Predictions of a model fitted to DFT:

Calculations on ZnSe2O5 (zinc diselenite) [C2/c, monoclinic] with ML-HSE06 yield an electronic contribution to the dielectric constant of 3.57.
Calculations on Zr2TeSe22S5 [P63mc] with ML-r²SCAN and r²SCAN+rVV10 yield an electronic contribution to the dielectric constant of 7.86.
With ML-r²SCANh, we obtain for Sr4Zn2Ta2O11 [Cm] an electronic contribution to the dielectric constant of 3.89.
Calculations on NaAsTeO6 [P-31c, trigonal] with ML-r2SCAN yield an electronic contribution to the dielectric constant of 3.15.